Neural-network predictions:

When ZnZrNi2Sb2 (zinc zirconium nickel antimonide) (I-42d, tetragonal) (at 300 K) is calculated with ML-r²SCAN, the isotopically pure lattice thermal conductivity is 7.5 W/(m K).
We ran ML-HSE06 with spin-orbit coupling where it matters, over all directions on Sr2Al(AsO4)(OH)4 (C2/c, monoclinic) and found that its mean electron mass is 0.47 m_e.
We ran ML-r²SCAN on LaSi on GaN(10-10) and found that its interface energy is 0.54 J/m².
When Rb6Tl4Sn2Pd3O10 (P21, monoclinic) is calculated with ML-r2SCAN+rVV10, the shear modulus is 13.9 GPa.
When Nb3Pb on top of β-Ga2O3 (010) is calculated with ML-r²SCAN, the interface energy is 0.34 J/m².
When an amorphous SiO2/HfO2 gate stack with 75% Sr–25% Pb oxide dipole layer is calculated with ML-r²SCAN (remark: a learned potential made the glass; this method failed a lab check; the HfO2 is largely crystalline), the threshold shift is -1.155 V.
We ran ML-r2SCAN, quasi-harmonic to first order on La2SiO4 (P1, triclinic) and found that its mean linear thermal expansion at 300 K by r2SCAN is 7.9 10⁻⁶/K.
We ran ML-r2SCAN+rVV10 on P6/mmm LaCu2(0001) on R-3m Ba3V2O8(0001) (remark: this method failed a lab check) and found that its work of separation is 0.81 J/m².
When amorphous Si13Sb47S40 is calculated with ML-r²SCAN (remark: a learned potential made the glass), the static dielectric constant is 20.0.
When a-Al2O3 with a largely disordered Al3Hf metal gate is calculated with ML-r²SCAN (remark: a learned potential made the glass), the unrelaxed work of separation is 1.96 J/m².
We ran ML-r2SCAN with HSE06 band edges on Mg on In's site in Cu2In2Se3S (C2) (in the growth that favours it most) (remark: further charges may be stable) and found that its formation energy with Fermi level in mid gap is 0.48 eV.
We ran ML-r2SCAN+rVV10 on a cubic Co (111)/hexagonal Na3P (0001) stack (remark: this method failed a lab check) and found that its work of separation is 0.98 J/m².
When a (01-12) slab of Ba2CaTa6O18 (barium calcium tantalum oxide) (R3, rhombohedral) (from the bulk band edges) is calculated with ML-r²SCAN, the ionization energy is 7.12 eV.
When WO(PO4) (P212121, orthorhombic) (at 300 K) is calculated with ML-r²SCAN, the isotopically pure lattice thermal conductivity is 4.8 W/(m K).
We ran ML-r2SCAN+rVV10 on Cu (111) on PbF2 (110) (remark: this method failed a lab check) and found that its work of separation is 0.53 J/m².
When a-HfSiO4 with a Zn3Lu metal gate, with 2 O/nm² at the interface is calculated with ML-r²SCAN (remark: a learned potential made the glass; this method failed a lab check), the effective work function is 3.98 eV.
When orthorhombic OsAs2 (010) covered by tetragonal RuO2 (100) is calculated with ML-r2SCAN+rVV10 with HSE06 band edges (remark: this method failed a lab check), the electron barrier is 0.24 eV.
We ran ML-r²SCAN on GaSi3C3N (P212121, orthorhombic) and found that its electronic permittivity by r2SCAN is 6.34.
When 1L-WSe2 in contact with ZrN (100) is calculated with ML-r2SCAN+rVV10, the unrelaxed work of separation is 0.96 J/m².
We ran ML-r2SCAN+rVV10 with HSE06 band edges on orthorhombic InPO4 (011) covered by tetragonal HfSiS (001) (remark: this method failed a lab check) and found that its electron barrier is 0.83 eV.
When O vacancy in InSc3O6 (P21/m) is calculated with ML-HSE (remark: further charges may be stable), the transition level above valence band (+1/0) is 3.30 eV.
We ran ML-r2SCAN+U+rVV10 on Mg(H2PO4)2·2H2O (P21/c, monoclinic) (remark: without LO-TO splitting) and found that its top optical phonon is 3512 cm-1.
When a (11-2) slab of HgMg2O3 (mercury magnesium oxide) (C2/m, monoclinic) is calculated with ML-r²SCAN, the ionization energy is 5.39 eV.
When amorphous Sn68Ga22Ge10 oxide is calculated with ML-r2SCAN+rVV10 (remark: a learned potential made the glass), the density is 6.17 g/cm³.